Values estimated by a neural network for possibly hypothetical materials:

* CsAsP2O8 [P-3, No. 147]: ML-DFT-r2SCAN hole mass 4 mₑ